Values estimated by a neural network for possibly hypothetical materials (not calculations).

When orthorhombic As2O5 (Pmmn) is calculated with ML-hybrid DFT (HSE06) (remark: without LO-TO splitting), the maximum zone-center phonon frequency (no LO-TO splitting) is 1020 cm-1.

We ran ML-DFT (r2SCAN) on hexagonal YN (P-62m) (remark: without LO-TO splitting) and found that its maximum zone-center phonon frequency (no LO-TO splitting) is 491 cm-1.

When orthorhombic FeCoB (Pnma) is calculated with ML-DFT (r2SCAN) (remark: without LO-TO splitting), the maximum zone-center phonon frequency (no LO-TO splitting) is 593 cm-1.

We ran ML-r²SCAN+rVV10 on trigonal Rb6SeTe2 (P-3m1) (remark: without LO-TO splitting) and found that its maximum zone-center phonon frequency (no LO-TO splitting) is 129 cm-1.

When Ag2MgGeS4 (I-4) is calculated with ML-DFT (r2SCAN) (remark: without LO-TO splitting), the maximum zone-center phonon frequency (no LO-TO splitting) is 380 cm-1.

When monoclinic Cs9TaTi6S7Br22 (Cm) is calculated with ML-r²SCAN+rVV10 (remark: without LO-TO splitting), the maximum zone-center phonon frequency (no LO-TO splitting) is 464 cm-1.

When orthorhombic K2WO4 (Pnma) is calculated with ML-DFT (r2SCAN) (remark: without LO-TO splitting), the maximum zone-center phonon frequency (no LO-TO splitting) is 957 cm-1.

We ran ML-r²SCAN+rVV10 on AuAlS2 (I-42d) (remark: without LO-TO splitting) and found that its maximum zone-center phonon frequency (no LO-TO splitting) is 453 cm-1.

We ran ML-r²SCAN+U on trigonal ZnCuSnF6 (P-31c) (remark: without LO-TO splitting) and found that its maximum zone-center phonon frequency (no LO-TO splitting) is 440 cm-1.

When tetragonal La14V3Cd7InO37 (I4/mmm) is calculated with ML-DFT (r2SCAN) (remark: without LO-TO splitting), the maximum zone-center phonon frequency (no LO-TO splitting) is 767 cm-1.

When triclinic Y3Ni2P3C2O22 (P1) is calculated with ML-r²SCAN+U (remark: without LO-TO splitting), the maximum zone-center phonon frequency (no LO-TO splitting) is 1465 cm-1.

We ran ML-DFT (r2SCAN) on orthorhombic ZnCd3Ga2As8 (Pnma) (remark: without LO-TO splitting) and found that its maximum zone-center phonon frequency (no LO-TO splitting) is 272 cm-1.

When orthorhombic NaN3O3 (Fddd) is calculated with ML-DFT (r2SCAN) (remark: without LO-TO splitting), the maximum zone-center phonon frequency (no LO-TO splitting) is 1717 cm-1.

We ran ML-PBEsol+U on monoclinic CaLaFeSbO6 (P21) (remark: without LO-TO splitting) and found that its maximum zone-center phonon frequency (no LO-TO splitting) is 679 cm-1.

When trigonal RbLi2PrP2 (P-3m1) is calculated with ML-DFT (r2SCAN) (remark: without LO-TO splitting), the maximum zone-center phonon frequency (no LO-TO splitting) is 387 cm-1.

We ran ML-DFT (r2SCAN) on monoclinic Li3Tb6Y18FeRu2 (C2/c) (remark: without LO-TO splitting) and found that its maximum zone-center phonon frequency (no LO-TO splitting) is 241 cm-1.

When triclinic Sr2Cu2BF12 (P-1) is calculated with ML-PBEsol+U (remark: without LO-TO splitting), the maximum zone-center phonon frequency (no LO-TO splitting) is 1004 cm-1.

When orthorhombic BaCaGa4O8 (Imm2) is calculated with ML-DFT (r2SCAN) (remark: without LO-TO splitting), the maximum zone-center phonon frequency (no LO-TO splitting) is 791 cm-1.

When C5H16CrN2O4 (P-1) is calculated with ML-r²SCAN+rVV10 (remark: without LO-TO splitting), the maximum zone-center phonon frequency (no LO-TO splitting) is 3364 cm-1.

We ran ML-r²SCAN+U on MnCrO4 (P21/c) (remark: without LO-TO splitting) and found that its maximum zone-center phonon frequency (no LO-TO splitting) is 913 cm-1.

When orthorhombic V6Cr5Mn (Immm) is calculated with ML-DFT (r2SCAN) (remark: without LO-TO splitting), the maximum zone-center phonon frequency (no LO-TO splitting) is 330 cm-1.

When orthorhombic BaSrLa4O8 (Pmc21) is calculated with ML-PBE0 (remark: without LO-TO splitting), the maximum zone-center phonon frequency (no LO-TO splitting) is 546 cm-1.

We ran ML-r²SCANh on AsAu2ScSe2S2 (Pmc21) (remark: without LO-TO splitting) and found that its maximum zone-center phonon frequency (no LO-TO splitting) is 368 cm-1.

We ran ML-DFT (r2SCAN) on monoclinic Mn2InGa4BiS12 (C2/c) (remark: without LO-TO splitting) and found that its maximum zone-center phonon frequency (no LO-TO splitting) is 378 cm-1.